Estimates, from a fitted model

For each compound: ML-estimated band gap [eV]; ML-estimated volume per atom [Å^3]; ML-estimated heat of formation [eV/atom]
Sr2Sb1.98As0.02S3O2 | 2.3 22.6 -1.71
potassium titanium oxide K2TiO3 | 4.2 16.61 -2.69
NaCl0.99Br0.01 | 8.4 22.5 -2.14
sodium iron oxide NaFeO4 | 2.0 13.80 -1.08
titanium nitride Ti3N4 | 0.9 9.56 -1.55
Dy2TeO4 | 2.8 15.61 -2.96
NdIn2.96K0.04S6 | 1.2 22.2 -1.16
CrH0.8Na0.2O2 | 3.0 8.79 -1.97